Estimates, from a fitted model

For each compound: ML-estimated bulk modulus K [gigapascals]; ML-estimated formation enthalpy [eV/atom]; ML-estimated Debye temperature θ_D [K]; ML-estimated thermal conductivity [W/(m K)]
P6/mmm La2Al0.97Sn0.03Ni9 | 132, -0.33, 370, 20
K0.92Na1.08MgC2O6 | 57, -2.14, 481, 2.4
AlP0.9MoSb0.1 | 160, -0.59, 471, 8
BrScTe | 24.1, -1.63, 195, 2.7
N6Zn | 19.2, 0.52, 256, 2.6
Ag2In2O | 71, -0.46, 188, 17
iodine monofluoride (IF) | 11.7, -0.87, 138, 1.2
Zr2.86P0.83O3.17 | 170, -3.00, 489, 7.9
Cs2O2Zn | 35.8, -1.55, 180, 1.1
SrReF9 | 25.1, -2.70, 230, 1.0
Al2In | 63, 0.04, 248, 140
Mg0.997In1.998Cr0.002Zn0.003S4 | 70, -1.03, 275, 2.9
BNb5Si3 | 209, -0.73, 554, 22
MnK2SO5 | 43.1, -2.06, 336, 1.6
In21Ni8 | 82, -0.18, 258, 40
Ba2CaGe4Ni2O13 | 92, -2.29, 393, 2.1
BrFeO | 32.6, -1.25, 234, 6.9
Ba3IO10P3 | 56, -3.01, 309, 1.7
AuSi | 113, -0.05, 233, 34
La2NiO5Sr | 118, -3.02, 361, 2.4
AsNbS | 140, -0.85, 389, 6.6
Tb0.75Pr0.25BO3 | 153, -3.41, 476, 2.4
C2/m BTe | 36.4, -0.03, 246, 34
magnesium monofluoride (MgF) | 66, -2.74, 515, 38